Estimates, from a fitted model

# ML-estimated atomic volume [Å³]; ML-estimated bulk modulus B [GPa]; ML-estimated highest phonon frequency [cm⁻¹]; ML-estimated hardness [gigapascals]; ML-estimated formation enthalpy per atom [eV/atom]
LuGe<sub>2</sub> | 19.60 85 226 3.2 -0.62
ZnFeBO<sub>4</sub> | 9.71 175 1108 10 -2.11
Pr6Lu5In16Ir2Au7 | 23.1 86 191 3.6 -0.67
ordered Zn<sub>0.25</sub>Mg<sub>0.75</sub> | 20.3 42.1 280 1.8 -0.07
FNb<sub>2</sub>S<sub>10</sub> | 22.9 17.5 644 1.9 -0.77
K<sub>2</sub>Sb<sub>2</sub>S<sub>3</sub>O<sub>12</sub> | 15.32 23.3 1123 2.2 -1.70
KGe<sub>3</sub> (space group I-4m2, no. 119) | 26.2 31.6 278 2.3 -0.14
BaNd2Te4 | 36.4 39.3 153 1.9 -1.78